# Predictions of a model fitted to DFT (not simulated directly)

Y2TeO6 (P321) was studied in ML-r2SCAN, where its mean electron effective mass equals 0.68 m_e.

CsNb(PO4)2 (C2/m) was studied in ML-r2SCAN, where its mean electron effective mass equals 1.67 m_e.

Within ML-r2SCAN+rVV10, C14H8N6O2 (P-1) is found to have a mean electron effective mass of 4.8 m_e.

Within ML-r2SCAN+rVV10, Cs3BrF2 (P-3m1) is found to have a mean electron effective mass of 0.43 m_e.

Ag15Pd2Ir15S32 (R-3m) was studied in ML-r2SCAN, where its mean electron effective mass equals 0.78 m_e.

Within ML-r2SCAN+rVV10, K2PuBr4Cl2 (C2/m) is found to have a mean electron effective mass of 16.9 m_e.

C2O(TaO4)2 (Cmce) was studied in ML-r2SCAN, where its mean electron effective mass equals 1.26 m_e.

Within ML-r2SCAN, Na3Ca3InP4 (P63mc) is found to have a mean electron effective mass of 0.34 m_e.

Within ML-r2SCAN+rVV10, CsSn3As3 (Pnma) is found to have a mean electron effective mass of 0.34 m_e.

Rb2Y2SiTe2O4 (P21/m) was studied in ML-r2SCAN, where its mean electron effective mass equals 1.02 m_e.

Fr2CsZr3Pb3Cl18 (P1) was studied in ML-r2SCAN+U+rVV10, where its mean electron effective mass equals 8.3 m_e.

CH3LaO7Se (P43) was studied in ML-r2SCAN+rVV10, where its mean electron effective mass equals 4.7 m_e.

Within ML-r2SCAN, MgSnMn2O6 (C2/c) is found to have a mean electron effective mass of 2.38 m_e.

CdMnSiO5 (C2/c) was studied in ML-r2SCAN, where its mean electron effective mass equals 2.19 m_e.

Fr2TaBr2I4 (I4/mmm) was studied in ML-r2SCAN+rVV10, where its mean electron effective mass equals 1.81 m_e.

Ba2SrGa6Te6S18 (P-1) was studied in ML-r2SCAN+rVV10, where its mean electron effective mass equals 1.36 m_e.